ML-r2SCAN on a learned potential's paths predicts that Pt interstitial migration in PtSb2Te5 (R-3m, rhombohedral) (path: the easiest) has a migration energy ΔE_m of 0.99 eV.